Surrogate-model predictions for materials that may not exist:

With ML-r2SCAN shifted to the HSE06 gap with spin–orbit coupling, we obtain for Ca2BeGe2O7 (space group P-42_1m, No. 113) an estimated absorption threshold measured from the band-gap energy of 0.094 eV. Calculations on FrReO4 (space group I41/a) with ML-r2SCAN+rVV10 yield a mean atomic volume of 21.2 A^3/atom. With ML-r2SCAN meta-GGA, we obtain for Hf3PtN (space group Cmcm, No. 63) an optical reflectivity R at 633 nm of 54.0 %. Calculations on Sc2GeO5 (space group Cmcm) (at 300 K) with ML-r2SCAN meta-GGA yield a median relaxation time τ of the heat carriers of 9.7 ps.